According to ML-r²SCAN, Mg4ScTi4Ag3Ru4 [Imma] has a plasma frequency of 3.09 eV.
At the ML-r²SCAN level, Mg3Rh4Al [R-3m] shows a plasma frequency of 6.27 eV.
According to ML-r²SCAN, Ta6W3Ru [P2_1/m] has a plasma frequency of 4.76 eV.
At the ML-r²SCAN level, tetragonal Cu3SnS4 shows a plasma frequency of 2.91 eV.
According to ML-r²SCAN, Sr3La3Zn6Ni2 [P-1] has a plasma frequency of 2.25 eV.
According to ML-r²SCAN+rVV10, InGe8Bi3P10 [P3] has a plasma frequency of 1.54 eV.
According to ML-r²SCAN, ThTa2 [P63/mmc] has a plasma frequency of 3.62 eV.
At the ML-r²SCAN level, CaPd3Th9 [C2/m] shows a plasma frequency of 2.50 eV.
According to ML-r²SCAN, YCo2SnC [Cmcm] has a plasma frequency of 2.69 eV.
At the ML-r²SCAN level, BaAg4In2 [I4/mcm] shows a plasma frequency of 4.55 eV.
According to ML-r²SCAN, Sr6MgPd [Amm2] has a plasma frequency of 2.23 eV.
At the ML-r²SCAN level, MnAuBi4 [P2_1/c] shows a Drude plasma frequency calculated with r2SCAN of 3.73 eV.